formula; symmetry; functional; remark; result
AmZnCsS₃; Cmcm, #63; ML-r2SCAN+rVV10; -; bulk modulus 31 GPa
NbCuCs₂Te₄; P3m1, #156; ML-r2SCAN+rVV10; without LO-TO splitting; top optical phonon 265 cm⁻¹
Ni₁₅Nb₂TiGe₆; I4/mmm, #139; ML-r2SCAN meta-GGA; -; bulk modulus 204 GPa
ordered Hg₀.₂₅Zn₀.₇₅S; P4̄, #81; ML-r2SCAN+rVV10; -; predicted band gap 1.7 eV